According to ML-r²SCAN, melt-quenched amorphous Si0.79Al0.18Ti0.03O1.91 (remark: a learned potential made the glass) has a formation energy of -2.94 eV atom⁻¹.
At the ML-HSE06 level, melt-quenched amorphous Ga0.17Ge0.26As0.06S0.51 (remark: a learned potential made the glass) shows an estimated bandgap energy with band tails omitted of 2.31 eV.
According to ML-r²SCAN+rVV10 with HSE06 band edges, Ru(10-11)/1L Bi2Te3 (remark: this method failed a lab check) has a Schottky barrier height for electrons of -0.60 eV.
According to ML-r²SCAN+rVV10, quasi-harmonic to first order, ZnP2S6 in C2/c, #15 has an αV/3 at room temperature (r2SCAN) of 12.2 ppm/°C.